Estimates for ideal, clean interfaces

Calculations on a Bi₂GeO₅(110) [Cmc2₁]/Bi₂TeO₅(100) [Aem2] stack with ML-r2SCAN+rVV10 yield an interfacial work of separation of 0.39 J/m^2.
Calculations on a ZnIn₂Te₄(100) [I4̄]/Ag₂ZnSnS₄(001) [I4̄2m] stack with ML-r2SCAN+rVV10 yield an interfacial work of separation of 0.33 J/m^2.
With ML-r2SCAN+rVV10, we obtain for an Au(111) [Fm3̄m]/Na₃P(101̄0) [P6₃/mmc] stack (remark: this method failed a lab check: work of separation) an interfacial work of separation of 0.9 J/m^2.
Calculations on P42/mnm MoO2(101) on P42/mnm MnF2(101) with ML-r2SCAN+rVV10 (remark: this method failed a lab check: work of separation) yield an interfacial work of separation of 2.32 J/m^2.
Calculations on an Ag₂F(101̄0) [P3̄m1]/RuO₂(101) [P4₂/mnm] stack with ML-r2SCAN+rVV10 yield an interfacial work of separation of 1.28 J/m^2.
Calculations on P21/c Ba2TiO4(001) on Pmn21 Cu2CdGeS4(010) with ML-r2SCAN+rVV10 yield an interfacial work of separation of 0.76 J/m^2.
With ML-r2SCAN+rVV10, we obtain for a Xe(110) [Fm3̄m]/MgB₇(011) [Imma] stack an interfacial work of separation of 0.26 J/m^2.
With ML-r2SCAN+rVV10, we obtain for an AlTi₄N₃(0001) [P6₃/mmc]/PdSi(101) [Pnma] stack an interfacial work of separation of 4.14 J/m^2.
With ML-r2SCAN+rVV10, we obtain for a Nb₃Pt(100) [Pm3̄n]/CoSi₂(110) [Fm3̄m] stack an interfacial work of separation of 4.24 J/m^2.
Calculations on a TaNi₃(100) [Pmmn]/Ni₃Si(110) [Pm3̄m] stack with ML-r2SCAN+rVV10 yield an interfacial work of separation of 4.47 J/m^2.
With ML-r2SCAN+rVV10, we obtain for an OsAl₂(101) [I4/mmm]/KErTe₂(0001) [R3̄m] stack an interfacial work of separation of 0.34 J/m^2.
Calculations on a NiAs(101̄0) [P6₃/mmc]/ScPd₃(110) [Pm3̄m] stack with ML-r2SCAN+rVV10 yield an interfacial work of separation of 2.67 J/m^2.
With ML-r2SCAN+rVV10, we obtain for a Pt₂Si(101) [I4/mmm]/Ni₂In₃(101̄0) [P3̄m1] stack an interfacial work of separation of 2.62 J/m^2.
With ML-r2SCAN+rVV10, we obtain for Fd-3m PrMg2(100) on P21/m Pt6Si5(001) an interfacial work of separation of 3.44 J/m^2.
With ML-r2SCAN+rVV10, we obtain for a Ti₅Al₂C₃(0001) [R3̄m]/TaSi₂(0001) [P6₄22] stack an interfacial work of separation of 4.65 J/m^2.
Calculations on a ZnGa₂O₄(110) [Fd3̄m]/CrSBr(001) [Pmmn] stack with ML-r2SCAN+rVV10 yield an interfacial work of separation of 0.34 J/m^2.
With ML-r2SCAN+rVV10, we obtain for a CaCd₂P₂(101̄1) [P3̄m1]/InS(010) [Pnnm] stack an interfacial work of separation of 0.73 J/m^2.
Calculations on Mg(0001) on SrSnO3(001) (orthorhombic perovskite structure) with ML-r2SCAN+rVV10 (remark: this method failed a lab check: a work of adhesion's change between two substrates) yield an interfacial work of separation of 2.71 J/m^2.
Calculations on a Si(111) [Fd3̄m]/RbTmO₂(101̄1) [R3̄m] stack with ML-r2SCAN+rVV10 yield an interfacial work of separation of 0.79 J/m^2.
With ML-r2SCAN+rVV10, we obtain for a Ti₅Si₃(101̄0) [P6₃/mcm]/TiGa₃(001) [I4/mmm] stack an interfacial work of separation of 3.62 J/m^2.
With ML-r2SCAN+rVV10, we obtain for Cmcm HfSi2(001) on Cmc21 Rb2S3(010) (remark: this method failed a lab check: work of separation) an interfacial work of separation of 1.47 J/m^2.
With ML-r2SCAN+rVV10, we obtain for a Sb(0001) [R3̄m]/Ta(100) [Im3̄m] stack an interfacial work of separation of 2.63 J/m^2.
Calculations on Pnma IrSi(011) on Fd-3m ZrMo2(100) with ML-r2SCAN+rVV10 yield an interfacial work of separation of 4.64 J/m^2.
Calculations on a NbSe₂(0001) [P6₃/mmc]/Ba₃V₂O₈(0001) [R3̄m] stack with ML-r2SCAN+rVV10 (remark: this method failed a lab check: work of separation) yield an interfacial work of separation of 0.39 J/m^2.
Calculations on a TiW(111) [Fd3̄m] [bcc (111)]/Na₂PtO₂(001) [Immm] stack with ML-r2SCAN+rVV10 (remark: this method failed a lab check: work of separation) yield an interfacial work of separation of 1.71 J/m^2.
With ML-r2SCAN+rVV10, we obtain for a TaC(100) [Fm3̄m]/Nb₃B₄(001) [Immm] stack an interfacial work of separation of 5.53 J/m^2.
Calculations on a CuTe(001) [Pmmn]/AgAlO₂(112̄0) [P6₃/mmc] stack with ML-r2SCAN+rVV10 (remark: this method failed a lab check: work of separation) yield an interfacial work of separation of 0.4 J/m^2.
Calculations on a La₂BiO₂(101) [I4/mmm]/K₂S(110) [Fm3̄m] stack with ML-r2SCAN+rVV10 (remark: this method failed a lab check: work of separation) yield an interfacial work of separation of 0.66 J/m^2.
With ML-r2SCAN+rVV10, we obtain for a MgAl₂C₂(101̄1) [P3̄m1]/As₂Te₃(201) [C2/m] stack an interfacial work of separation of 0.63 J/m^2.
With ML-r2SCAN+rVV10, we obtain for a CoCr₂O₄(100) [Fd3̄m]/CuGaO₂(011̄2) [R3̄m] stack an interfacial work of separation of 1.8 J/m^2.
With ML-r2SCAN+rVV10, we obtain for a HfC(100) [Fm3̄m]/CaCd₂As₂(101̄1) [P3̄m1] stack (remark: this method failed a lab check: work of separation) an interfacial work of separation of 0.8 J/m^2.
With ML-r2SCAN+rVV10, we obtain for a Nb₃Te(111) [Pm3̄n]/Bi₂Te₂S(0001) [R3̄m] stack (remark: this method failed a lab check: work of separation) an interfacial work of separation of 2.03 J/m^2.